Approximate values from a learned model:

ZnSeO₄ in F4̄3m, no. 216, neutral O vacancy defect, O-rich | ML-hybrid DFT (HSE06) | defect formation energy 1.53 eV
Cs₂Al₂GeTeSe₉ in P2₁/m, no. 11 | ML-hybrid DFT (HSE06) | static permittivity 9.1
amorphous Sb24Ga16Ge60 | ML-r2SCAN+D3 (remark: a learned potential made the glass) | estimated gap without tail states 1.28 eV
CaLa₂Sb₂ in P4/mbm, no. 127, neutral Sb vacancy defect, Sb-rich | ML-DFT (r2SCAN) | defect formation energy 4.04 eV
Ca₃MgCr₈O₁₆ in Pm, no. 6, (302̄) face | ML-DFT (r2SCAN) | surface energy 1.59 J/m²
K₂Li₄Sc₃F₁₅ in P6̄, no. 174 | ML-r2SCAN+U+rVV10 | hole mass 17.7 m_e
SrAl₂SiS₆ in C2/c, no. 15, F dopant on a S site | ML-r2SCAN+rVV10 with HSE06 band edges (remark: further charges may be stable) | transition level above valence band (+1/0) 2.63 eV
GaSe(0001) [P6₃/mmc]/Ag₂BaS₂(0001) [P3̄m1] heterojunction | ML-r2SCAN+rVV10 with HSE06 band edges | valence offset (film less substrate) -0.40 eV
Cu₂MgSiTeS₃ in Cm, no. 8, copper–tellurium anti-site defect pair, charge: 0 | ML-DFT (r2SCAN) | energy to exchange two nearby atoms 2.89 eV
RuP in P2₁3, no. 198 | ML-DFT (r2SCAN) | mean linear thermal expansion at 300 K 6.0 ppm/K
Sc₂CrTe₈O₂₂ in P1̄, no. 2 | ML-DFT (r2SCAN) | mean electron mass 14.4 electron masses
LaMgSn in P6̄2m, no. 189, (112̄1) face | an ML model of the study of adsorption in HSE06+D4 (starting from r2SCAN+rVV10's structures) | adsorption energy of CO by HSE06+D4 -1.70 eV
Zr₂NbFe₃ in R3̄m, no. 166, (0001) face | ML-DFT (r2SCAN) | work function 3.26 eV
YH₂(111) [Fm3̄m] with an AgBr(111) [Fm3̄m] overlayer | ML-r2SCAN+rVV10 (remark: this method failed a lab check) | work of separation 1.56 J/m²
amorphous Al41Zr34Sc25 oxynitride with 23% N | ML-r2SCAN+rVV10 (remark: a learned potential made the glass) | density 4.24 g/cm³
Cu₂ZnSnSe₄(100) [I4̄] with a HfSiS(001) [P4/nmm] overlayer | ML-r2SCAN+rVV10 (remark: this method failed a lab check) | work of separation 0.23 J/m²